Q: What does ML-r2SCAN give for EuTl2Au3 (Cmcm)?
A: The lowest plasmon is 9.8 eV.

Q: What does ML-r2SCAN give for Sc4As3Co (P4/mmm)?
A: The lowest plasmon is 17.0 eV.

Q: What does ML-r2SCAN give for Nb2Mo3Fe (P6_3/mmc)?
A: The lowest plasmon is 11.4 eV.

Q: What does ML-r2SCAN+rVV10 give for KHf3Cu9As8 (Cm)?
A: The lowest plasmon is 16.7 eV.

Task: estimate the ML-r2SCAN result for MoCoB2 (Pmc21).
Answer: lowest plasmon 23.6 eV

Q: What does ML-r2SCAN give for Hf2ZrNi (P4/mmm)?
A: The lowest plasmon is 16.6 eV.

Q: What does ML-r2SCAN+rVV10 give for Ti3Nb3Sn2Te4S12 (P-6m2)?
A: The lowest plasmon is 17.4 eV.

Task: estimate the ML-r2SCAN result for Sc2CuFe4 (P-4m2).
Answer: lowest plasmon 11.6 eV

Q: What does ML-r2SCAN give for V6Mo5Cu (Immm)?
A: The lowest plasmon is 11.4 eV.

Q: What does ML-r2SCAN give for Y2CoIr (Fm-3m)?
A: The lowest plasmon is 12.3 eV.

Q: What does ML-r2SCAN give for CaPt2Ga2 (Fddd)?
A: The lowest plasmon is 12.6 eV.

Q: What does ML-r2SCAN give for VO2Ni (P4/mmm)?
A: The lowest plasmon is 6.0 eV.